formula, symmetry, case, theory, remark, result
CaClF, P4/nmm, "(102) surface, from the bulk band edges", ML-hybrid DFT (HSE06), -, ionization energy 8.02 eV
barium manganese sulfide BaMnS₃, Pnma, "neutral sulfur vacancy, S-rich conditions", ML-r2SCAN+rVV10, -, formation energy 0.83 eV
intermetallic Cu₅Sn₂, R3̄m, (011̄5) face, "ML-BEEF-vdW, on RPBE's structures", -, adsorption energy of S by BEEF-vdW -0.98 eV
In0.375Al0.625As0.625P0.375/Ge on AlAs(001), -, -, ML-HSE06 + SOC, this method failed a lab check, electron barrier from the first layer into the second -0.20 eV